Estimates, from a fitted model

For each compound: ML-estimated average atomic volume [Å³]; ML-estimated formation energy [eV/atom]; ML-estimated thermal conductivity κ [W/(m K)]
Zn1.8Pt0.2 is 14.6 -0.22 49
BaAg2MgV2Se8 is 25 -0.88 0.54
Be0.45N12Sr8.55V2 is 16.8 -1.05 2.4
CoPH4N0.9B0.1O4 is 9.2 -1.36 2.0
EuMn2 is 20 -0.05 2.8
Fe4Mo2.25H6S0.75N8O8 is 12.6 -0.72 2.4
LuFe3B is 12.7 -0.29 11
La21Co8Sn7C12 is 23 -0.55 1.4
CaH2N2O5 is 11.4 -1.03 1.9
BaNd2Ge2 is 30 -0.82 1.4
BaTmKSe3 is 30 -2.09 1.7
Ba8V3Ge2HO19 is 16.3 -2.84 1.3
KScCl4 is 28 -2.37 1.6
Ca12H7Br4Te is 22 -1.11 3.7
RbLi6TaO6 (R-3m) is 10.5 -2.43 1.9
Zn3P2O6 is 13.5 -2.11 2.8
MnFe2Sn (Fm-3m) is 13.9 -0.02 7.0
Li0.05Na0.95Ge2N3 is 12.2 -0.39 12
EuH6Li6Zn4 is 11.9 -0.36 5.7
Sb2H6N3OF14 is 11.6 -1.56 1.0
RbBa2Nb3O10 is 15.0 -3.05 1.6
FeTeClO3 is 16.3 -1.31 2.1
K4BaO3 is 22 -1.67 1.8
MnTl8FePO8 is 19.7 -1.23 0.9
Y6Ni2Sn0.96Si0.04 is 26 -0.48 2.0
NbIr2Br6 is 27 -0.64 1.6
Na2Mn2V4Cu5O18 is 11.9 -1.87 2.0
La2CdSb2Cl2 is 29 -1.61 1.1
ZnC2H8Cl2N4O2 is 11.3 -0.63 1.1
HgK10Eu6Se2 is 49 -0.52 0.9
Yb2Te4MoO14 (P-1) is 14.5 -1.99 1.6
Li2Si3In2O10 is 11.2 -2.68 5.4